Task: estimate the ML-DFT (r2SCAN) result for SrCa2PbF8 (space group No. 47).
Answer: mh 3.22 mₑ

Q: What does ML-hybrid DFT (HSE06) give for interstitial H in AgC (space group P3m1) (remark: further charges may be stable)?
A: The (1+/0) donor level above the valence band is 1.24 eV.

Q: What does ML-r2SCAN+rVV10 with HSE06 band edges give for AgMg(110)/cubic perovskite-structured KMgF3(110)?
A: The barrier height ΦBn is 2.58 eV.

Q: What does ML-RPBE give for YPt2 (110) (space group No. 71)?
A: The ΔE_NH3* (RPBE) is -0.67 eV.